Neural-network predictions for real and hypothetical materials (not first-principles results).

With ML-r²SCAN, we obtain for one iron and one manganese atom with their lattice sites swapped in Mn$_7$Fe (space group Im-3m, No. 229) (charge: 0) a total energy change on exchanging the positions of two nearby atoms of -0.26 eV.

Calculations on one boron and one iridium atom with their lattice sites swapped in ZrIr$_3$B$_4$ (space group P6$_3$/m, No. 176) (charge: 0) with ML-r²SCAN yield a total energy change on exchanging the positions of two nearby atoms of 2.30 eV.

With ML-r²SCAN, we obtain for one iron and one lithium atom with their lattice sites swapped in LiFe$_4$N$_4$ (space group I4mm, No. 107) (charge: 0) a total energy change on exchanging the positions of two nearby atoms of 0.94 eV.

Calculations on one ruthenium and one tantalum atom with their lattice sites swapped in TaRu$_2$ (space group P6$_2$22, No. 180) (charge: 0) with ML-r²SCAN yield a total energy change on exchanging the positions of two nearby atoms of 0.77 eV.